1. Sr2La2Al8Zn3Ga3Sn2 (No. 139): ML-r2SCAN meta-GGA energy of formation -0.41 eV per atom
2. a-La0.9P0.1O1.22N0.25: ML-r2SCAN meta-GGA (remark: a learned potential made the glass) static dielectric constant 26.2
3. CoRh (I41/amd), (001) surface: ML-r2SCAN meta-GGA work function 4.70 eV
4. R-3m CuRhO2(10-14) on P21/c LaVO4(001): ML-r²SCAN+rVV10 (remark: this method failed a lab check) work of separation 1.35 J/m²
5. amorphous Sr52Al32Si16 oxide: ML-r2SCAN meta-GGA (remark: a learned potential made the glass) estimated gap with tail states 3.80 eV
6. Y2BiO2(001) (I4/mmm)/CaS(100) (Fm-3m): ML-r²SCAN+rVV10 with HSE06 band edges (remark: this method failed a lab check) electron barrier 0.29 eV
7. SrHf0.25Ti0.75O3/SrTiO3 interface, coherently strained to (001)-oriented CaZrO3: an ML model of a dielectric-dependent hybrid + spin-orbit coupling (remark: this method failed a lab check) electron barrier from the first layer into the second -0.07 eV
8. MgMoF6 (magnesium molybdenum fluoride) (No. 148): ML-r2SCAN meta-GGA electronic permittivity by r2SCAN 2.31
9. Ni9Rh2O13 (C2/m), neutral O vacancy, O-rich: ML-r2SCAN meta-GGA defect formation energy 2.95 eV
10. Sr18MgTa2Cu9N19 (No. 4): ML-HSE06 hybrid DFT electronic permittivity 5.45
11. ZrSi2(010) (Cmcm)/MgS(100) (Fm-3m): ML-r²SCAN+rVV10 with HSE06 band edges (remark: this method failed a lab check) electron barrier 0.74 eV
12. Sr2Ag2ThSe5 (C2/m): ML-r²SCAN+rVV10 mean electron mass 0.65 electron masses
13. KTmZrSe4 (potassium thulium zirconium selenide) (No. 13): ML-r²SCAN+rVV10 shear modulus 19.4 GPa
14. a-ZnO-WO3-TiO2 (molar ratio 66:23:11): ML-r2SCAN meta-GGA (remark: a learned potential made the glass) static dielectric constant 14.6
15. CdS (P63mc), Cd migration by the vacancy mechanism, charge: 2, path: the easiest: ML-r²SCAN on a learned potential's paths migration barrier 0.85 eV
16. NaRuPb4I10Br (No. 4), (100) surface plane: ML-r2SCAN meta-GGA ionization potential 5.83 eV
17. SiGe(110) with a HfSi2 overlayer: ML-r²SCAN with HSE06 band edges (remark: this method failed a lab check) electron barrier 0.67 eV
18. LiAlTe2 (I-42d), Mg on Li's site: ML-DD-RSH-CAM (remark: further charges may be stable) transition level above valence band (+1/0) 3.21 eV
19. Zr3Sn2Se8 (C2/m), V on Zr's site: ML-r²SCAN+rVV10 with HSE06 band edges (remark: further charges may be stable) transition level above valence band (0/-1) 0.20 eV
20. C4H8Cl4O2Te (No. 63): ML-r²SCAN+rVV10 shear modulus 6.5 GPa
21. DyZnSbO (I222), at 300 K: ML-r2SCAN meta-GGA isotopically pure lattice thermal conductivity 2.12 W/(m K)
22. LaPr2BiO4I4 (No. 99): ML-HSE06 hybrid DFT (remark: 4f levels left out) estimated band gap 3.31 eV
23. CaNiLa4O8 (calcium nickel lanthanum oxide) (No. 160): ML-r²SCAN+U energy of formation -3.24 eV per atom
24. GaP0.3125Sb0.6875/In0.6875Al0.0625Ga0.25As interface, coherently strained to (001)-oriented GaP0.8125Sb0.1875: ML-HSE06 + spin-orbit coupling (remark: this method failed a lab check) hole barrier from the first layer into the second 0.55 eV
25. Zn2SiO4 (C2), (011) surface, from the bulk band edges: ML-HSE06 hybrid DFT ionization potential 8.42 eV
26. CuCa2(AsO4)2 (P-1): ML-r2SCAN meta-GGA bulk modulus 70 GPa
27. AlN(10-10) with a LaCu2 overlayer: ML-r²SCAN with HSE06 band edges (remark: this method failed a lab check) electron barrier 2.75 eV
28. Sb2(SO4)3 (No. 14), N at the O position (N_O), in the growth limit that most favours this defect: ML-r²SCAN with HSE06 band edges (remark: further charges may be stable) formation energy with Fermi level in mid gap 2.05 eV
29. Ca9Mg2VTe9 (calcium magnesium vanadium telluride) (No. 29), As at the Te position (As_Te), in the growth limit that most favours this defect: ML-r²SCAN with HSE06 band edges (remark: further charges may be stable) formation energy with Fermi level in mid gap 0.28 eV
30. Cd3AgSb2AsCl5 (P21/c): ML-r²SCAN+rVV10 (remark: without LO-TO splitting) top optical phonon 270 cm⁻¹
31. Ti3Ru3As2Ge (No. 189): ML-r²SCAN+rVV10 estimated band gap 0.00 eV
32. amorphous Sn72Ga19Zn9 oxide: ML-r2SCAN meta-GGA (remark: a learned potential made the glass) static dielectric constant 14.2